Estimates for ideal, clean interfaces

Compound & Functional & Remark & Result \\
\hline
orthorhombic CaZrO3(100) covered by cubic YPt3(110) & estimated r2SCAN+rVV10 & this method failed a lab check: work of separation & work of separation (WoS) 2.31 J/m^2 \\
rhombohedral RhF3(01-12) covered by L12 NbRh3(111) & estimated r2SCAN+rVV10 & this method failed a lab check: work of separation & work of separation (WoS) 2.13 J/m^2 \\
hexagonal Re(10-11) covered by rhombohedral Ni3S2(01-12) & estimated r2SCAN+rVV10 & - & work of separation (WoS) 4.03 J/m^2 \\
stannite Cu2CdSnTe4(101) covered by Td-WTe2(001) & estimated r2SCAN+rVV10 & this method failed a lab check: work of separation & work of separation (WoS) 0.26 J/m^2 \\
cubic CdS(100) covered by cubic ScPt3(110) & estimated r2SCAN+rVV10 & this method failed a lab check: work of separation & work of separation (WoS) 2.37 J/m^2 \\
cubic Mo3Ge(100) covered by hexagonal Co(0001) & estimated r2SCAN+rVV10 & - & work of separation (WoS) 4.11 J/m^2 \\
α-Pt2Si(100) covered by antiperovskite Ti3InN(100) & estimated r2SCAN+rVV10 & - & work of separation (WoS) 3.4 J/m^2 \\
Tl(0001) coating on MgSiN2(100) & estimated r2SCAN+rVV10 & this method failed its lab check & interfacial cleavage energy 0.91 J/m^2 \\
hexagonal CaP(10-10) covered by cubic ScAs(100) & estimated r2SCAN+rVV10 & this method failed a lab check: work of separation & work of separation (WoS) 1.2 J/m^2 \\
R-3m KPrO2(10-14) on I-42d CuGaS2(110) & estimated r2SCAN+rVV10 & - & work of separation (WoS) 0.73 J/m^2 \\
rock-salt KI(110) covered by η′-Cu6Sn5(100) & estimated r2SCAN+rVV10 & this method failed a lab check: work of separation & work of separation (WoS) 0.48 J/m^2 \\
cubic YIr2(100) covered by fcc Ag(111) & estimated r2SCAN+rVV10 & - & work of separation (WoS) 2.54 J/m^2 \\